Machine-learning estimates, not calculations

P4/mbm Ta3B2(110) on Fd-3m ScNi2(111) by ML-predicted r2SCAN+rVV10 -> W_sep 4.75 J m-2
rhombohedral MgPSe3(0001)/orthorhombic Ca3SiO(110) interface by ML-predicted r2SCAN+rVV10 -> W_sep 1.18 J m-2
tetragonal Sn(110)/hexagonal Ti(0001) interface by ML-predicted r2SCAN+rVV10 -> W_sep 2.91 J m-2
rhombohedral NaLuS2(0001)/tetragonal Ag2BaGeS4(100) interface by ML-predicted r2SCAN+rVV10 -> W_sep 0.29 J m-2
cubic GaSb(100)/rhombohedral RbNdS2(10-14) interface by ML-predicted r2SCAN+rVV10 -> W_sep 0.6 J m-2
Ga(010)/polar orthorhombic hafnia-structured ZrO2(100) stack by ML-predicted r2SCAN+rVV10 (remark: this method failed a lab check: a work of adhesion's change between two substrates) -> W_sep 0.9 J m-2
Pnma Ru2Si(001) on R-3c LaAlO3(01-12) by ML-predicted r2SCAN+rVV10 (remark: this method failed a lab check: work of separation) -> W_sep 1.45 J m-2
orthorhombic Ag3Sn(100)/tetragonal Pt2Si(100) interface by ML-predicted r2SCAN+rVV10 -> W_sep 2.34 J m-2
hexagonal Mg(0001)/tetragonal FePt(100) interface by ML-predicted r2SCAN+rVV10 -> W_sep 3.29 J m-2
hexagonal C(0001)/TiSi2(010) (Fddd) interface by ML-predicted r2SCAN+rVV10 -> W_sep 0.24 J m-2
rhombohedral Ti8C5(01-12)/NaCl-type NdTe(100) interface by ML-predicted r2SCAN+rVV10 -> W_sep 1.64 J m-2
In(101)/PbF2(111) stack by ML-predicted r2SCAN+rVV10 (remark: this method failed a lab check: a work of adhesion's change between two substrates) -> W_sep 0.46 J m-2